Estimates from a network trained on simulations for materials that may not exist (not calculations):

At the ML-r2SCAN+rVV10 level, TlBi2AuTe4 (R-3m) (temperature: 300) shows a mean lattice thermal conductivity with one isotope of each element at 300 K by the Boltzmann equation in r2SCAN of 0.55 W/(m K).
At the ML-r2SCAN+rVV10 level, HfGeTe4 (Cmc21) shows a mean lattice thermal conductivity with one isotope of each element at 300 K by the Boltzmann equation in r2SCAN of 3.3 W/(m K).
According to ML-r2SCAN+rVV10, Cd2Mg3S5 (I-4m2) (temperature: 300) has a mean lattice thermal conductivity with one isotope of each element at 300 K by the Boltzmann equation in r2SCAN of 9.2 W/(m K).
According to ML-r2SCAN+rVV10, Rb2Al2P2S9 (Pmmn) (temperature: 300) has a mean lattice thermal conductivity with one isotope of each element at 300 K by the Boltzmann equation in r2SCAN of 0.66 W/(m K).
At the ML-r2SCAN+U level, CuPbMnF6 (C2/c) (at 300 K) shows an isotopically pure lattice thermal conductivity of 1.13 W/(m K).
According to ML-DFT (r2SCAN), rubidium metaborate (R-3c) (at 300 K) has an isotopically pure lattice thermal conductivity of 0.80 W/(m K).
At the ML-r2SCAN+rVV10 level, Ba4As2Se (I-42d) (at 300 K) shows an isotopically pure lattice thermal conductivity of 1.13 W/(m K).
At the ML-r2SCAN+rVV10 level, C4H21NO6 (P2_1/m) (temperature: 300) shows a mean lattice thermal conductivity with one isotope of each element at 300 K by the Boltzmann equation in r2SCAN of 1.48 W/(m K).
According to ML-r2SCAN+rVV10, VKRb2O4 (P2_1/m) has a mean lattice thermal conductivity with one isotope of each element at 300 K by the Boltzmann equation in r2SCAN of 0.77 W/(m K).
At the ML-DFT (r2SCAN) level, WAlSr3N5 (P-3m1) (temperature: 300) shows a mean lattice thermal conductivity with one isotope of each element at 300 K by the Boltzmann equation in r2SCAN of 5.0 W/(m K).
At the ML-DFT (r2SCAN) level, Lu3Sc6FeCo2O18 (C2/m) (temperature: 300) shows a mean lattice thermal conductivity with one isotope of each element at 300 K by the Boltzmann equation in r2SCAN of 9.0 W/(m K).
At the ML-DFT (r2SCAN) level, TiPdSn (P-4m2) (temperature: 300) shows a mean lattice thermal conductivity with one isotope of each element at 300 K by the Boltzmann equation in r2SCAN of 13.6 W/(m K).